## Ba2MgTl3Ni2O10 in Cmce
ML-r2SCAN+U results
estimated SOC-corrected band gap: 0.07 eV

## Te2Se2O3 in C2
ML-HSE results
estimated SOC-corrected band gap: 2.00 eV

## IrInU in P-62m
ML-r²SCAN results
estimated SOC-corrected band gap: 0.00 eV

## H8C16S6N9 in P2_1/c
ML-HSE results
estimated SOC-corrected band gap: 0.74 eV

## H23C17IBrNO7 in Pc
ML-r2SCAN+rVV10 results
estimated SOC-corrected band gap: 3.43 eV

## Ta3Ni8Zn in P3m1
ML-r²SCAN results
estimated SOC-corrected band gap: 0.00 eV

## Sc6IrPt2 in Immm
ML-r²SCAN results
estimated SOC-corrected band gap: 0.00 eV

## SnTiTa2Li2Ba2O12 in P-1
ML-HSE results
estimated SOC-corrected band gap: 4.75 eV

## BiHg6Cs3 in I4/m
ML-HSE results
estimated SOC-corrected band gap: 0.34 eV

## Mo9CrSr3O20 in Immm
ML-r2SCAN+U results
estimated SOC-corrected band gap: 1.12 eV

## C8H15AlN4O8P2 in P-1
ML-HSE results
estimated SOC-corrected band gap: 5.64 eV

## La4Bi2AcTe in P2/m
ML-r2SCAN+rVV10 results
estimated SOC-corrected band gap: 0.00 eV

## Zn2Ru6Mo in C2/m
ML-r²SCAN results
estimated SOC-corrected band gap: 0.00 eV

## Al4Au3Zr2Si in P-4m2
ML-r²SCAN results
estimated SOC-corrected band gap: 0.00 eV

## VPt6Ga in P4/mmm
ML-r²SCAN results
estimated SOC-corrected band gap: 0.00 eV

## Sn6Fe4Sc in I-42m
ML-r²SCAN results
estimated SOC-corrected band gap: 0.00 eV

## ZnPtTi in P-62m
ML-r²SCAN results
estimated SOC-corrected band gap: 0.00 eV

## AlMg2Pt2NiZr3 in I-4
ML-r²SCAN results
estimated SOC-corrected band gap: 0.00 eV

## LaSrO3 in P2_1/c
ML-HSE results
estimated SOC-corrected band gap: 4.65 eV

## WZnTb2Ba2O9 in P-1
ML-GW (G₀W₀@r2SCAN) results
remark: 4f levels left out
estimated SOC-corrected band gap: 4.69 eV

## HgPb2O2ICl in Cm
ML-HSE results
estimated SOC-corrected band gap: 2.54 eV

## MgIn2Ge2Rh5 in Pm
ML-r²SCAN results
estimated SOC-corrected band gap: 0.00 eV

## CoPtGeAs in P3m1
ML-r²SCAN results
estimated SOC-corrected band gap: 0.00 eV

## K4ThO4 in P-421c
ML-HSE results
estimated SOC-corrected band gap: 3.14 eV